At the ML-r2SCAN+rVV10 level, Sr4Dy4AgCu2TiTe6Se6 (#6) shows a shear modulus of 28 GPa.